Machine-learning estimates for known or invented materials (not simulated directly)

ZrIr3 on GaN(10-10) by ML-r²SCAN with HSE06 band edges (remark: this method failed a lab check) => electron injection barrier 1.20 eV
ReB2 on Ge(111) by ML-r²SCAN with HSE06 band edges (remark: this method failed a lab check) => electron injection barrier 0.56 eV
ScPt on Ge(111) by ML-r²SCAN with HSE06 band edges (remark: this method failed a lab check) => electron injection barrier 0.35 eV
Hf5Ge3 on c-BN(001) by ML-r²SCAN with HSE06 band edges (remark: this method failed a lab check) => electron injection barrier 3.14 eV
ScAl3 on InP(100) by ML-r²SCAN with HSE06 band edges (remark: this method failed a lab check) => electron injection barrier 0.17 eV
Ta3Au on AlGaSb2(001) by ML-r²SCAN with HSE06 band edges (remark: this method failed a lab check) => electron injection barrier 0.52 eV
PdSn3 on ZnO(10-10) by ML-r²SCAN with HSE06 band edges (remark: this method failed a lab check) => electron injection barrier -0.03 eV
LaGe on AlN(10-10) by ML-r²SCAN with HSE06 band edges (remark: this method failed a lab check) => electron injection barrier 2.39 eV
AuCu3 on GaP(110) by ML-r²SCAN with HSE06 band edges (remark: this method failed a lab check) => electron injection barrier 1.35 eV
LaSi on ZnO(000-1) by ML-r²SCAN with HSE06 band edges (remark: this method failed a lab check) => electron injection barrier -0.07 eV
Re3B on GaN(0001) by ML-r²SCAN with HSE06 band edges (remark: this method failed a lab check) => electron injection barrier 0.95 eV
LaRh2 on Ge(100) by ML-r²SCAN with HSE06 band edges (remark: this method failed a lab check) => electron injection barrier 0.41 eV
LaPd3 on AlGaN2(0001) by ML-r²SCAN with HSE06 band edges (remark: this method failed a lab check) => electron injection barrier 1.54 eV
V2Ga5 on c-BN(110) by ML-r²SCAN with HSE06 band edges (remark: this method failed a lab check) => electron injection barrier 2.88 eV
V2AlC on CdS(0001) by ML-r²SCAN with HSE06 band edges (remark: this method failed a lab check) => electron injection barrier -0.18 eV
NiBi2 on CdZnTe2(110) by ML-r²SCAN with HSE06 band edges (remark: this method failed a lab check) => electron injection barrier 0.72 eV